Output of a DFT surrogate for real and hypothetical materials (not first-principles results):

HPTeO$_5$ (P2$_1$/c) by ML-r²SCAN+rVV10 -> largest frequency gap in the phonon band structure 1645 1/cm
Zn2SiO4 (R-3) by ML-r²SCAN -> largest frequency gap in the phonon band structure 214 1/cm
Li5InSe4 (P21/m) by ML-r²SCAN -> largest frequency gap in the phonon band structure 16 1/cm
Na2BaSiO4 (P3121) by ML-r²SCAN -> largest frequency gap in the phonon band structure 266 1/cm